CsCl-type CuY(100) was studied in ML-r2SCAN, where its E$_{vac}$ − E$_F$ equals 4.01 eV.
Within ML-r2SCAN, Al$_6$ReCa(103) [P4/mmm] is found to have an E$_{vac}$ − E$_F$ of 4.03 eV.